Predictions of a model fitted to DFT for materials that may not exist (not calculations):

ThAuNaTe3 (Cmcm, no. 63)
functional: ML-r2SCAN+rVV10
remark: without LO-TO splitting
top optical phonon: 160 cm⁻¹

CoRb3O3 (P6_3/m, no. 176)
functional: ML-r2SCAN+U
remark: without LO-TO splitting
top optical phonon: 678 cm⁻¹